ML estimates (not first-principles results)

When orthorhombic ZnV2 (C222) is calculated with ML-r2SCAN, the magnetization M is 0.00 μ_B/atom.
When tetragonal Sn5GaK4Si4 (I4mm) is calculated with ML-r2SCAN+rVV10, the magnetization M is 0.00 μ_B/atom.
We ran ML-r2SCAN0 on orthorhombic Sn4ZnCa23O32 (Amm2) and found that its magnetization M is 0.00 μ_B/atom.
When Ca2TeO4 (Pbam) is calculated with ML-r2SCAN, the magnetization M is 0.00 μ_B/atom.
When orthorhombic Zn2FeHf2 (Immm) is calculated with ML-r2SCAN, the magnetization M is 0.00 μ_B/atom.
We ran ML-HSE06 on tetragonal Ga2InKTe4 (I422) and found that its magnetization M is 0.00 μ_B/atom.
When CaRh2Ge2 (I4/mmm) is calculated with ML-revTPSS, the magnetization M is 0.00 μ_B/atom.
When HfAu6Al5 (Cmmm) is calculated with ML-r2SCAN, the magnetization M is 0.00 μ_B/atom.